Estimates, from a fitted model

# ML-estimated static relative permittivity; ML-estimated melting point T_m [kelvin]
neodymium niobium strontium oxide (NdNbSr₂O₆) 30.7, 2518
As₀.₈Sb₀.₂S 30.4, 651
ytterbium bismuth oxide (Yb₃Bi₅O₁₂) 23.2, 1608
Li2 O12 P4 Sr1 (P4/nbm) 6.8, 1123
SrBrI 8.9, 944
PrCeTeO6 15.1, 2059
As1 K1 O11 Se2 Ti2 18.9, 1133
terbium europium iron oxide (Tb₀.₉₈Eu₀.₀₂FeO₃) 26.7, 2025
Hg1 O4 Y2 (C2/m) 13.7, 1900
YF₂.₄Br₀.₆ (Pnma) 10.3, 1317
Sr2NdFe2GaO7 17.3, 1772
Nd2MnCoO6 17.8, 1872
Eu2 O9 Si1 Ti2 22.0, 1896
Ca0.16Sr0.84MnO3 (Pnma) 46.2, 1802
SmCoO₂.₉₅₂₂S₀.₀₂₉₈ 18.1, 1988
Ru(SeO3)2 10.2, 794
Sm₂Tc₂Se₆.₈₅O₀.₁₅ 23.1, 1424
Br1 Ca1 I1 (Pnma) 6.8, 985
Br2 O5 8.1, 378
Ba2 Eu1 Sb1 Se6 20.8, 1284
lead zirconium tin oxide (PbZr₀.₂₈Sn₀.₇₂O₃) 167, 1543
lanthanum iridium selenide (La₂Ir₂Se₇) 18.3, 1593
Ba₂Zn₃Ta₄Te₀.₇₅S₁₄.₂₅ 26.8, 1391
Ge3 O9 Sn1 Sr1 8.7, 1700
NaVCa3Nb2O11 20.1, 1554
Ca8 La3 O24 P4 Y1 13.0, 2050
strontium tantalum niobium oxide (Sr₅Ta₃.₀₆Nb₀.₉₄O₁₅) 33.6, 2033
Pr(BSe2)3 (C2/c) 12.3, 1165
Ge1 Mg1 O5 Ti1 (C2/c) 20.0, 1643
barium copper titanium sulfide (BaCu₃Ti₄S₁₂) 35.0, 1286
As1 Bi3 Se3 144, 870
CaW0.38Mo0.62O4 10.5, 1715